Every entry in this file is a machine-learned estimate of what the listed functional would return, not a calculated or measured result. Some random noise has been added.

In the ML-predicted r2SCAN description of a single Te atom replacing Si at the interface that Si(111) forms with PtGa2 (fluorite type) (remark: an idealized interface), the segregation energy (negative when the best interface site is more stable than a site inside the semiconductor) is about -1.9 eV.
For the Y/Ge(001) heterointerface hosting one Sc atom in an interstitial position (remark: an idealized interface), the interfacial segregation energy (energy at the preferred interface site, taking the semiconductor interior as zero) expected from ML-predicted r2SCAN is about -1.9 eV.
In this work, the best-site segregation energy for the Al_i defect where LaGa2 meets Ge(001) (remark: an idealized interface) at the ML-predicted r2SCAN level is -1.9 eV.
Using ML-predicted r2SCAN, we find that the segregation energy (best interface site versus semiconductor bulk, negative values favour pile-up) for the H interstitial at the Y5Ge3/Si(001) interface (remark: an idealized interface) is -1.4 eV.
[ML-predicted r2SCAN] The energy of segregation (dopant at the optimal interface site minus dopant in the semiconductor) for one N atom in an interstitial position where Yb3Ge5 meets Si(111) (remark: an idealized interface) is about -2.1 eV.
Q: What is the ML-predicted r2SCAN segregation energy (negative when the best interface site is more stable than a site inside the semiconductor) for the Zn-on-Ge substitution at the junction of Pt2Ge (Fe2P type) and Ge(001) (remark: an idealized interface)? A: -1.04 eV.
Q: What is the ML-predicted r2SCAN dopant segregation energy for a single Nb interstitial at the YAu/Si(110) interface (remark: an idealized interface)? A: -2.23 eV.
In this work, the segregation energy for an interface between C49-TiSi2 and SiGe(110) containing one Fe atom in an interstitial position (remark: an idealized interface) at the ML-predicted r2SCAN level is -3.4 eV.
In ML-predicted r2SCAN, the segregation energy (negative when the best interface site is more stable than a site inside the semiconductor) associated with V5Si3 (relaxed from COD 1539602) on SiGe(110) with the B_i defect at the interface (remark: an idealized interface) is -3.5 eV.
For substitutional P on the Ge site at an interface site in the Ru/Ge(110) stack (remark: an idealized interface), the minimum segregation energy (interface minus semiconductor interior, at the most favourable site) at the ML-predicted r2SCAN level of theory is -1.94 eV.
When the NiGe/SiGe(001) interface with a single Pd interstitial (remark: an idealized interface) is treated with ML-predicted r2SCAN, the minimum segregation energy (interface minus semiconductor interior, at the most favourable site) is -1.11 eV.
